Estimates, from a fitted model

Columns: ML-estimated modulus of compression [gigapascals]; ML-estimated room-temperature thermal conductivity [W/(m K)]
Sb6.4Te0.6Mo3, 110, 3.78
Na₃P₅O₁₄, 40, 2.27
Tl₁.₈₃Cd₀.₁₇Mn₂O₇, 200, 3.05
Sc₀.₆₇Zr₀.₃F₃.₃₃, 73, 4.42
Nd₂BaSi₃O₁₀, 100, 1.32
monoclinic Er₂Si₄P₆C (P2₁/c, No. 14), 74, 3.70
SnRh₂Ce₂, 90, 7.6
In₀.₀₈TePb₀.₉₂, 40, 1.39
Sb4W, 75, 5.3
MgBr₂O₆, 21, 2.19
Sb₄Cl₆O, 20, 0.71
Pb₃Rh, 63, 8.8
Mg₀.₄₆Fe₀.₅₄O, 150, 7.4
Sb₁.₂₂As₀.₇₅S₂.₇₃₆Se₀.₃₀₄, 24, 0.79
Yb2Sn2S7, 57, 1.15
MgCuSe2O8 (P21/c), 51, 3.02